Surrogate-model predictions

[estimated r2SCAN+rVV10] Al3Sc(111) on a Pt-ended delafossite-structured PtCoO2(0001) substrate (remark: this method has passed no lab check, and failed one on pairs that react): W_sep = 5.9 J m⁻²
[estimated r2SCAN+rVV10] Pm-3m ThTe(110) on Cmcm InBr(010) (remark: this method failed a lab check: work of separation): W_sep = 0.8 J m⁻²
[estimated r2SCAN+rVV10] film of BeS(110) on InGaP2(112) [zincblende (110)]: W_sep = 0.2 J m⁻²
[estimated r2SCAN+rVV10] film of K2PtS2(011) on CaS(100): W_sep = 0.3 J m⁻²
[estimated r2SCAN+rVV10] film of ScTaO4(010) on Rb2PtC2(11-20): W_sep = 0.8 J m⁻²
[estimated r2SCAN+rVV10] film of Nb3Ge(110) on PdCoO2(01-12): W_sep = 3.4 J m⁻²
[estimated r2SCAN+rVV10] film of NdSe(100) on Cu2CdGeTe4(001) (remark: this method failed a lab check: work of separation): W_sep = 1.1 J m⁻²
[estimated r2SCAN+rVV10] film of Fe(110) on Nb2AlC(0001): W_sep = 5.2 J m⁻²
[estimated r2SCAN+rVV10] film of SrF2(111) on TlI(010): W_sep = 0.2 J m⁻²
[estimated r2SCAN+rVV10] film of Pt2Te3(0001) on RuGa2(001) (remark: this method failed a lab check: work of separation): W_sep = 1.2 J m⁻²
[estimated r2SCAN+rVV10] film of Pt2Te3(0001) on RbN3(112) (remark: this method failed a lab check: work of separation): W_sep = 0.2 J m⁻²
[estimated r2SCAN+rVV10] film of Pd(111) on Nb3Te(111): W_sep = 4.5 J m⁻²
[estimated r2SCAN+rVV10] film of K2HgO2(001) on Sb2S3(100): W_sep = 0.3 J m⁻²
[estimated r2SCAN+rVV10] F-43m AlP(110) on Pa-3 MgSe2(110): W_sep = 1.1 J m⁻²
[estimated r2SCAN+rVV10] film of HfB12(110) on Ti2AlN(0001): W_sep = 5.5 J m⁻²
[estimated r2SCAN+rVV10] Ca(111) on Al2O3(100) (β-gallia structure) (remark: this method failed a lab check: a work of adhesion's change between two substrates): W_sep = 0.5 J m⁻²